Estimates from a network trained on simulations for materials that may not exist (not calculations)

Calculations on MgAl2In (#38) with ML-DFT-r2SCAN yield a N(EF) of 0.38 per eV per atom.
With ML-DFT-r2SCAN, we obtain for Sr2InGe2 (#127) a N(EF) of 0.44 per eV per atom.
With ML-r²SCAN+rVV10, we obtain for CaAu2PSb (#11) a N(EF) of 0.19 per eV per atom.
With ML-DFT-r2SCAN, we obtain for La3YPd12 (#63) a N(EF) of 0.25 per eV per atom.
With ML-DFT-r2SCAN, we obtain for V2NiRh (I4/mmm) a N(EF) of 0.9 per eV per atom.
With ML-r²SCAN+rVV10, we obtain for Sr2Pd3Ge3 (#71) a N(EF) of 0.41 per eV per atom.
Calculations on Co3Au12Ca (#123) with ML-DFT-r2SCAN yield a N(EF) of 0.36 per eV per atom.
With ML-DFT-r2SCAN, we obtain for HfV14W (#65) a N(EF) of 1.3 per eV per atom.